crystal & symmetry & theory & E(next same-spin CB) − E(lowest CB) [eV] \\
\hline
Cd3 Ni1 O16 Pt6 & P-1 & ML-r²SCAN & 0.12 \\
Ni4 O9 Sb2 & P-42₁m & ML-r²SCAN+U & 1.07 \\
CaCu3Cr2Sb2O12 & Pn-3 & ML-r²SCAN+U & 0.00 \\
Br2 Cl3 I4 V3 & Amm2 & ML-r²SCAN+U+rVV10 & 0.02 \\
Cu1 F3 Na1 & R3 & ML-r²SCAN & 0.02 \\
F48 Ga7 Ni1 Os1 Ru7 & Fm-3m & ML-r²SCAN+U & 0.29 \\
Cs1 Dy2 O14 Pu1 Ta3 & P-1 & ML-r²SCAN & 0.09 \\
Ce1 O4 Pu1 & R-3m & ML-r²SCAN & 0.04 \\
RbHf2UTl2Ga2Se10 & P2/m & ML-r²SCAN+rVV10 & 0.02 \\
Be1 Co1 Na2 O8 V2 & P-3 & ML-r²SCAN+U & 0.03 \\
Li3 O12 U4 & R-3m & ML-r²SCAN+U & 0.01 \\
F6 Os1 Pb1 & P-1 & ML-r²SCAN & 0.03 \\